At the ML-DFT (r2SCAN) level, LaIr2B2C (I4/mmm) (remark: without LO-TO splitting) shows a highest zone-center phonon frequency of 1190 cm-1.

At the ML-r²SCANh level, C13H16N2O2 (Cc) (remark: without LO-TO splitting) shows a highest zone-center phonon frequency of 3226 cm-1.

According to ML-PBE0, Na2Rb3KTa2O8 (P1) (remark: without LO-TO splitting) has a highest zone-center phonon frequency of 868 cm-1.

At the ML-r²SCAN+U level, CaMg2O4 (P21/m) (remark: without LO-TO splitting) shows a highest zone-center phonon frequency of 802 cm-1.

According to ML-r²SCAN+U, BaV2F6 (P-31m) (remark: without LO-TO splitting) has a highest zone-center phonon frequency of 452 cm-1.

At the ML-r²SCAN+rVV10 level, Bi5Al3Cl12 (R-3c) (remark: without LO-TO splitting) shows a highest zone-center phonon frequency of 516 cm-1.

According to ML-r²SCAN+rVV10, Ag2Ge (P4/nmm) (remark: without LO-TO splitting) has a highest zone-center phonon frequency of 192 cm-1.

According to ML-DFT (r2SCAN), PrCuS3 (Pnma) (remark: without LO-TO splitting) has a highest zone-center phonon frequency of 408 cm-1.

At the ML-r²SCAN+U level, IrWO6 (R-3) (remark: without LO-TO splitting) shows a highest zone-center phonon frequency of 902 cm-1.

At the ML-DFT (r2SCAN) level, Na2MgGe (P63/mmc) (remark: without LO-TO splitting) shows a highest zone-center phonon frequency of 273 cm-1.

According to ML-DFT (r2SCAN), Li5AlH2F6 (P4332) (remark: without LO-TO splitting) has a highest zone-center phonon frequency of 1457 cm-1.

According to ML-DFT (r2SCAN), MgMn2CO6 (R3) (remark: without LO-TO splitting) has a highest zone-center phonon frequency of 1139 cm-1.

According to ML-r²SCAN+rVV10, RbZnAuS2 (Cccm) (remark: without LO-TO splitting) has a highest zone-center phonon frequency of 356 cm-1.

According to ML-DFT (r2SCAN), InAsP3Pd3 (P4mm) (remark: without LO-TO splitting) has a highest zone-center phonon frequency of 411 cm-1.

According to ML-DFT (r2SCAN), Rb3KSb2O5 (Cm) (remark: without LO-TO splitting) has a highest zone-center phonon frequency of 703 cm-1.

According to ML-B3LYP, Cd4TeS3 (C2/m) (remark: without LO-TO splitting) has a highest zone-center phonon frequency of 281 cm-1.